## Ta3Ga2Zn3 [R-3m]
ML-DFT-r2SCAN results
imaginary permittivity ε″ at 633 nm: 21.6